Input parameters for InK2: ML-estimated heat of formation = -0.14 eV per atom
What's the ML-estimated enthalpy of formation of CaFeGeO4? It's -2.35 eV/atom.